Rough figures, taken from calculations and perturbed at random

The complex formed by a missing O atom and N replacing O (VO–NO) in tetragonal GeO2 was studied in approximate HSE06, where its double donor level (2+/+) below Ec equals 2.72 eV.
The complex formed by Ta replacing Sn and Sb replacing Sn (TaSn–SbSn) in rutile SnO2 in P42/mnm was studied in approximate HSE06 (remark: at or just beyond a band edge in HSE06), where its transition level (2+/0) below Ec equals -0.14 eV.
Within approximate HSE06, the complex formed by the H interstitial and a missing O atom (H_{i}–v_{O}) in cubic Sc2O3 (remark: the atom fills the vacancy) is found to have a donor level (+/0) below Ec of -0.13 eV.
Within approximate HSE06, the complex formed by Sc replacing Hf and N replacing O (ScHf–NO) in ferroelectric orthorhombic HfO2 is found to have a transition level (0/2-) below Ec of 4.19 eV.